{"formula": "monoclinic GeSiS3", "sg": "P2_1, no. 4", "xc": "ML-r²SCAN", "static relative permittivity": 10.0}